Surrogate-model predictions for materials that may not exist (not simulated directly)

[ML-DFT (r2SCAN)] Lu2Si2O7 (space group C2/m), (110) surface: surface energy γ = 1.2 J m⁻²
[ML-DFT (r2SCAN)] Li2La2Pr4Ga (space group P3m1), (10-12) surface: surface energy γ = 0.8 J m⁻²